Estimates, from a fitted model

# ML-estimated band gap [eV]; ML-estimated volume per atom [Å³ per atom]
Ce0.9Pr0.1N: 1.0, 16.33
HgIn2S3.42Te0.58: 1.8, 26.3
Cs0.09K2.91N: 1.1, 39.7
TiSe4: 0.68, 24.4
Cs6Ba3Sc4Ge3S18: 2.9, 28.6
Mg2GaCrO5: 3.5, 10.11
K3Ti2Te2Br11: 1.4, 32.9
Yb1.96Y0.04O3: 5.0, 14.19
Zn0.64Mg0.36Ga2O4: 4.6, 10.46
NaLiP0.08Se0.92: 2.9, 20.2
NbLiSe2S7 [Cmcm]: 1.5, 22.3
Na10Hf2GeO11: 4.2, 13.93
BiOBr0.72I0.28: 2.0, 22.0
TlSbAs2S6: 1.9, 24.5
Cd0.76Mg0.24CO3: 5.1, 11.03
MgNiPdO4: 1.8, 10.65